Machine-learning estimates, not calculations

Compound	Symmetry	System	Theory	Remark	Result
monoclinic HfO2	P21/c	K on Hf's site next to Sn on Hf's site	surrogate HSE06	shallow levels aren't counted	charge-state transition level (5−/3−) referenced to the VBM 5.16 eV
4H-SiC	P63mc	Mn(i)-Mg(Si) pair	estimated HSE06	-	association energy (energy cost of separating the pair) for Mg(Si)[−] + Mn(i)[2+] ⇌ (Mg(Si)–Mn(i))[+] 2.88 eV